Neural-network predictions (not simulated directly).

According to ML-r2SCAN, the (110) surface of GeBrF [P213] has an ionization potential of 6.8 eV.